FeMoSi(001) surface (space group Cmcm) / ML-GGA-PBEsol / work function Φ 4.5 eV
Ge2Pd (space group Cmmm) / ML-GGA-PBEsol / bulk resistivity at room temperature 22 μΩ·cm
YGa6 on aluminum nitride (000-1) / ML-r²SCAN / interfacial energy γ 1.5 J/m²
Ba2PdIn6 (space group P-3m1) / ML-r²SCAN / formation energy -0.5 eV per atom
SSeSn2(010) surface (space group Cm) / ML-RPBE / ΔE_H (RPBE) 1.0 eV
CaAu2O4 (space group I41/a) / ML-r²SCAN / orientation-averaged linear expansion coefficient α(300 K) 9 ppm/°C
Al2Pt2Sr (space group P4/nmm) / ML-PBEsol + spin-orbit coupling / bulk resistivity at room temperature 33 μΩ·cm
Ge2SeTe (space group Pm) / ML-GGA-PBEsol / incompressibility 36 GPa
Al4LaLu(110) surface (space group F-43m) / ML-r²SCAN+rVV10 / work function Φ 3.9 eV
CuAlSnTe4 (space group I-4) / ML-r²SCAN+rVV10 / hole effective mass mh* 0.5 m0
HfSeTe(01-14) surface (space group P3m1) / ML-r²SCAN / work function Φ 4.9 eV
interface between largely disordered Be3Pt and zirconia / ML-r²SCAN (remark: a learned potential made the glass; this method failed a lab check) / EWF 3.8 eV
BaCaSe4Sr2 (space group P2/m), temperature: 300 K / ML-r²SCAN+rVV10 / monoisotopic lattice thermal conductivity 5 W/m-K
amorphous silicon-antimony-tellurium (14 at.% Si, 19 at.% Sb and 67 at.% Te) / ML-r²SCAN+D3 (remark: a learned potential made the glass) / formation energy 0.0 eV per atom
Rb2Ge2Se5 (space group Cm), interstitial H / ML-r²SCAN+rVV10 with HSE06 band edges (remark: further charges may be stable) / charge-state transition level (-/0) referenced to the VBM 1.6 eV
K2SrSb(OH)O3 (space group P-1) / ML-r²SCAN / hole effective mass mh* 9 m0